Values estimated by a neural network for known or invented materials (not calculations)

ML-r²SCAN gives the (001) surface of Nb3Cu2Pb2 [I4/mmm] a surface energy of 0.1 J/m2. ML-r²SCAN predicts that the Au–Zn antisite pair in BaAuZnSn₂ [P4/nmm] (charge: 0) has an energy to exchange two nearby atoms of 0.2 eV. ML-HSE06 predicts that ZrNbVO₆ [P4₂nm] has a predicted band gap of 2.7 eV. ML-r²SCAN gives FePt₆P [P4/mmm] an energy of formation of -0.2 eV/atom. ML-r²SCAN predicts that LaMg₂RuGa [P4/mmm] has a plasma frequency of 3.6 eV. ML-r²SCAN gives ZnGeO₂ [C2/m] a mean lattice thermal conductivity with one isotope of each element at 300 K by the Boltzmann equation in r2SCAN of 2.8 W/(m K). ML-r²SCAN predicts that a neutral Se vacancy in ordered Cs₀.₅K₁.₅Se [C2/m] (Se-rich) has a defect formation energy of 4.4 eV. ML-r²SCAN predicts that the crystalline W₃Lu/a-SiO₂ interface (remark: a learned potential made the glass; this method failed a lab check) has an effective work function of 3.8 eV. ML-r²SCAN gives Pd₄Ca₅ [I4/mmm] a bulk modulus of 50 GPa. ML-r²SCAN+rVV10 with HSE06 band edges predicts that a P4₂/mnm MgF₂(100)/I4̄2d CuBS₂(101) heterostructure has a valence offset (film less substrate) of -5.8 eV. ML-HSE06 gives substitutional Ni on the Cu site in CuBO₂ [I4̄2d] (remark: further charges may be stable) a transition level above valence band (+1/0) of 1.4 eV. ML-r²SCAN predicts that SrCr₃O₁₀ [P2₁/c] has an energy of formation of -2.0 eV/atom. ML-r²SCAN+rVV10 gives Fm-3m LiF(100) on I-42d CuAlS2(110) (remark: this method failed a lab check) a work of separation of 0.4 J/m². ML-r²SCAN gives a dilute Sc solute in Pt [Fm-3m] a heat of solution from its element of -4.4 eV. ML-r²SCAN predicts that the CuSn/a-SiO₂ interface (remark: a learned potential made the glass; this method failed a lab check) has an effective work function of 4.3 eV. an ML model of a dielectric-dependent hybrid + SOC gives the junction between PbTiO₃ and NaNbO₃ (substrate: SrTiO₃(001)) (remark: this method failed a lab check) an electron barrier from the first layer into the second of -0.2 eV. ML-r²SCAN gives CaCuAuGa₂ [Imm2] a shear modulus of 24 GPa. ML-HSE06 predicts that substitutional Ge on the As site in LiAsF₆ [R3̄] (remark: further charges may be stable) has a transition level above valence band (0/-1) of 2.2 eV. ML-r²SCAN+rVV10 predicts that Pm-3m Ti3AlC(100) on Cmcm VB(010), fit 2 (remark: this method failed a lab check) has a work of separation of 5.3 J/m². ML-r²SCAN predicts that Sc₄CON₂ [Fmm2] has an energy of formation of -2.1 eV/atom. ML-r²SCAN gives Th₂MgGa₃Fe₄Ge₃ [Cmcm] a predicted band gap of 0.0 eV. ML-r²SCANh predicts that Al15PN16 [Im-3m] has an energy of formation of -1.3 eV/atom. ML-r²SCAN gives Li6Ge2O7 [R-3] a shear modulus of 45 GPa. ML-RPBE predicts that the (012) surface of Pd8In2Ga [Immm] has an adsorption energy of CH3 by RPBE of 1.0 eV. ML-r²SCAN+rVV10 gives amorphous Nb₂O₅–Ta₂O₅–HfO₂ (45.4 mol% Nb₂O₅, 22.7 mol% Ta₂O₅, 31.9 mol% HfO₂) (remark: a learned potential made the glass) a density of 5.9 g/cm³. ML-r²SCAN gives the crystalline Zr₃Mn/a-Al₂O₃ interface, with 2 interfacial O atoms per nm² (remark: a learned potential made the glass; this method failed a lab check) an effective work function of 3.6 eV. ML-r²SCAN gives the SrBi₂F₈(201) surface [C2] an ionization energy of 7.7 eV. ML-G0W0 with spin-orbit coupling predicts that SrCaAlSbN4 [C2/c] has a predicted band gap of 3.6 eV. ML-r²SCAN predicts that β-Ga₂O₃(001) covered by Ho has an interface energy of -6.6 J/m². ML-r²SCAN gives Sc₄RhCoGa₂ [R3̄m] a bulk modulus of 103 GPa. ML-r²SCAN+rVV10 gives bilayer SnBi₂S₄ (remark: this method failed a lab check) a work of separation of 0.28 J/m². ML-r²SCAN predicts that ordered Mg₀.₅Zn₀.₅O [Pnma] has an electronic permittivity by r2SCAN of 3.7.